Crystal	Space group	Case	Method	Remark	Result
Mg	P63/mmc	dilute Si dopant	ML-r2SCAN meta-GGA	-	E_sol relative to the pure solute element 0.1 eV
cubic boron arsenide (110)/benitoite-type BaTiSi3O9(0001) heterostructure	-	-	ML-r2SCAN+rVV10 with HSE06 band edges	-	VBO (film relative to the substrate) 3.0 eV
lanthanum scandate/La0.5Y0.5ScO3 heterostructure (substrate: Na0.5Ag0.5SbO3(001))	-	-	an ML model of a dielectric-dependent hybrid+SOC	this method failed a lab check	CBO (second layer relative to the first layer) 0.1 eV
GeAsTe	Pnna	-	ML-r2SCAN+rVV10	without LO-TO splitting	highest phonon wavenumber at q = 0 (without LO–TO splitting) 298 cm-1
film of AuCu3-type TmIn3(111) on cubic calcium sulfide (100)	-	-	ML-r2SCAN+rVV10 with HSE06 band edges	this method failed a lab check; 4f levels left out	Schottky barrier height for electrons 0.7 eV
LaAu3Mn2	C2/m	-	ML-r2SCAN meta-GGA	-	ρ(300 K) 68 uOhm cm
P42/mnm CoGa3(100) on P-1 HfZrO4(101) [baddeleyite (-101)]	-	-	ML-r2SCAN+rVV10 with HSE06 band edges	this method failed a lab check	Schottky barrier height for electrons 1.5 eV
KNb0.75Sb0.25O3/NaSbO3 on Sr0.5Pb0.5TiO3(001)	-	-	an ML model of a dielectric-dependent hybrid+SOC	this method failed a lab check	VBO (first layer relative to the second layer) 0.4 eV
amorphous Si61Cr19Ti11Fe9 oxide	-	-	ML-r2SCAN with HSE06's shift	a learned potential made the glass; this method failed a lab check	predicted Tauc bandgap Eg 4.4 eV
Li7Zr7Mo3As15	P-6m2	-	ML-r2SCAN meta-GGA	-	ΔEf -0.9 eV atom⁻¹
BaCaB4O8	Imm2	-	ML-HSE06 hybrid DFT	-	optical dielectric constant 2.8
vanadium nitride/H-terminated diamond(111) Schottky contact	-	-	ML-r2SCAN meta-GGA	-	areal energy density of the interface 0.4 J/m2
Fm-3m Ag(111) on P63mc AlN(10-10)	-	-	ML-r2SCAN+rVV10 with HSE06 band edges	this method failed a lab check	Schottky barrier height for electrons 3.1 eV
Co2Ni13	P-4m2	-	ML-r2SCAN+rVV10	-	shear modulus 107 GPa
MnAlGeO5	Pnnm	-	ML-r2SCAN+U	-	predicted band-gap energy 2.2 eV
NbNi3/InAlAs2(001) Schottky contact	-	-	ML-r2SCAN with HSE06 band edges	this method failed a lab check	Schottky barrier height for electrons 0.6 eV